These calculated values have been blurred a little, so none is exact

zinc-blende GaSb, Ca on the Ga site paired with a Ga vacancy in charge state -4 by approximate r2SCAN (remark: The guest and the vacancy have formal charges of one sign, so they may repel, and be kept together only by the definition) → energy barrier for diffusion (excluding formation) (in all three dimensions) 1.77 eV
GaAs (space group F-43m), Ge_i(+2), zinc-blende by approximate r2SCAN → activation energy for migration (in all three dimensions) 1.05 eV
cuprite Cu2O, Si atom at an interstitial site [0] by approximate r2SCAN (remark: The search reached its limit of time before it had tried every likely hop, so a lower path is likelier than usual; The lowest form's or the saddle's largest moves, in the smaller cell and then in HSE06, add up to over 0.8 Å, so HSE06's value is less sure) → kinetic barrier to long-range diffusion (in all three dimensions) 2.16 eV
orthorhombic YF3, mobile interstitial B in the +3 charge state by approximate HSE06 → kinetic barrier to long-range diffusion (along [0 1 0]) 1.52 eV
diamond-cubic C, vanadium diffusing interstitially, neutral, unpaired electrons: 1 by approximate DFT-r2SCAN → migration barrier (in all three dimensions) 1.99 eV
wurtzite AlN, Mg_Al-V_Al pair, q = -4 by approximate r2SCAN (remark: The guest and the vacancy have formal charges of one sign, so they may repel, and be kept together only by the definition) → kinetic barrier to long-range diffusion (within the (0 0 1) plane) 2.26 eV
SnO2, Cu(i)(+2), rutile, unpaired electrons: 1 by approximate HSE06 → migration energy (along [0 0 1]) 0.34 eV
AlAs (space group F-43m), substitutional Ti on the Al sublattice diffusing with a Al vacancy in charge state -2, zinc-blende by approximate r2SCAN → hopping barrier for long-range diffusion (in all three dimensions) 1.96 eV
Y3Al5O12 (space group Ia-3d), Ti in interstitial configuration [+2], garnet, unpaired electrons: 2 by approximate r2SCAN → migration enthalpy (in all three dimensions) 0.91 eV
Si (space group Fd-3m), migration of interstitial F, diamond-cubic, charge +1 by approximate HSE06 (remark: At the lowest form or the saddle a carrier is only weakly bound, and spreads over much of the supercell) → migration barrier (in all three dimensions) 2.05 eV
Ag, substitutional Re on the Ag sublattice diffusing with a Ag vacancy, fcc by approximate r2SCAN (remark: The lowest form has the vacancy as far from the guest as the definition allows, so they may repel, and be kept together only by the definition) → migration enthalpy (in all three dimensions) 1.01 eV
wurtzite ZnO, substitutional Ti on the Zn sublattice diffusing with a Zn vacancy in charge state 0 by approximate HSE06 → migration barrier (within the (0 0 1) plane) 1.24 eV
monoclinic ZrO2, Hf_i(+2) by approximate HSE06 → migration barrier (along [1 0 0]) 2.75 eV
germanium, Cr_int with charge +1, unpaired electrons: 5 by approximate r2SCAN → long-range migration barrier (in all three dimensions) 0.52 eV
BN (space group P63/mmc), interstitial Zn atoms, q = 0, hexagonal by approximate HSE06 → activation energy for migration (within the (0 0 1) plane) 0.14 eV
monoclinic HfO2, H in interstitial configuration in the -1 charge state by approximate r2SCAN (remark: The r2SCAN search in the smaller supercell gave a path whose top lies 0.5 eV above this path's highest saddle in that same cell) → migration energy (within the (1 0 0) plane) 1.83 eV
Al2O3, mobile interstitial Ni in charge state +2, corundum, unpaired electrons: 2 by approximate HSE06 (remark: By the program's test, r2SCAN's top is a crossing of two electronic states, and not a smooth saddle) → migration enthalpy (in all three dimensions) 2.95 eV
SiO2 (space group P3221), migration of interstitial Na, α-quartz, charge +1 by approximate HSE06 → migration enthalpy (along [0 0 1]) 0.04 eV
CdTe (space group F-43m), interstitial Ti diffusion, zinc-blende, charge +1, unpaired electrons: 3 by approximate r2SCAN (remark: The search reached its limit of time before it had tried every likely hop, so a lower path is likelier than usual) → long-range migration barrier (in all three dimensions) 1.11 eV
fcc Rh, Rh-site Pt with an adjacent Rh vacancy by approximate r2SCAN → kinetic barrier to long-range diffusion (in all three dimensions) 1.78 eV
Si3N4, Sn_i in charge state +2, β-phase by approximate r2SCAN → migration barrier (along [0 0 1]) 0.01 eV
rhombohedral YOF, In(i)^+1 by approximate r2SCAN → diffusion barrier (within the (0 0 1) plane) 1.36 eV
wurtzite GaN, substitutional Zn on the Ga sublattice diffusing with a Ga vacancy, q = -4 by approximate HSE06 (remark: The guest and the vacancy have formal charges of one sign, so they may repel, and be kept together only by the definition) → rate-limiting migration barrier (within the (0 0 1) plane) 2.39 eV
InP (space group F-43m), diffusing Cu interstitials [+1], zinc-blende by approximate HSE06 → migration barrier (in all three dimensions) 1.06 eV